Rough figures, taken from calculations and perturbed at random.

At the approximate r²SCAN level, the migration barrier (in all three dimensions) for V_O-mediated N_O diffusion in SiO2 (P3221, trigonal, α-quartz, singly positive) (remark: r2SCAN's barrier changed by -0.33 eV from the smaller supercell to the larger, so it may not be converged in the cell's size; In r2SCAN a form with the empty site further from the guest, or the host further rearranged, lies up to 1.1 eV below the lowest compact form; The r2SCAN search in 72 sites also met a path whose top is at only about 3.4 eV) is 3.8 eV.
For the migration barrier (in all three dimensions) for molybdenum hopping between interstitial positions in GaP (F-43m, cubic, zinc-blende, net charge 0) (remark: If the spin changes on the way, to 4 unpaired electrons, the barrier in r2SCAN could be as low as 1.72 eV; If the spin changes on the way, to 4 unpaired electrons, the barrier in HSE06 could be as low as 1.74 eV; If the spin changes on the way, to 2 unpaired electrons, the barrier in r2SCAN in the smaller cell could be as low as 2.10 eV), the approximate HSE06 value is 2.28 eV.
Approximate r²SCAN migration barrier (in all three dimensions) for hafnium hopping between interstitial positions in MgO (Fm-3m, cubic, rock-salt, doubly positive, unpaired electrons: 2) (remark: If the spin changes on the way, to 0 unpaired electrons, the barrier in r2SCAN could be as low as 0.82 eV; If the spin changes on the way, to 0 unpaired electrons, the barrier in HSE06 could be as low as 0.78 eV): 1.2 eV.
For reference, the approximate r²SCAN migration barrier (in all three dimensions) for hafnium hopping between interstitial positions in Y2O3 (Ia-3, cubic, bixbyite, net charge +4) (remark: r2SCAN's barrier changed by -0.49 eV from the smaller supercell to the larger, so it may not be converged in the cell's size; In r2SCAN a form with the displaced host atom further from the guest, or the host further rearranged, lies up to 0.4 eV below the lowest compact form) is about 1.88 eV.
This section concerns molybdenum hopping between interstitial positions in WSe2 (P63/mmc, hexagonal, bulk 2H, doubly positive, unpaired electrons: 4) (remark: r2SCAN's barrier changed by -0.13 eV from the smaller supercell to the larger, so it may not be converged in the cell's size), whose migration barrier (within the (0 0 1) plane) in approximate HSE06 is 1.0 eV.
